{"compound": "TiN(001) deposited on Ni2B(101) (CuAl2 structure)", "method": "ML-r2SCAN+rVV10", "remark": "this method failed a lab check", "contact angle [degrees]": 59}
{"compound": "Re(0001) deposited on NbSi2(0001) (C40 structure)", "method": "ML-r2SCAN+rVV10", "remark": "this method failed a lab check", "contact angle [degrees]": 54}
{"compound": "Tl(0001) deposited on RuO2(101) (rutile structure)", "method": "ML-r2SCAN+rVV10", "remark": "this method failed a lab check", "contact angle [degrees]": 2}
{"compound": "CoAl(110) deposited on TiSi(110) (FeB structure)", "method": "ML-r2SCAN+rVV10", "remark": "this method failed a lab check", "contact angle [degrees]": 81}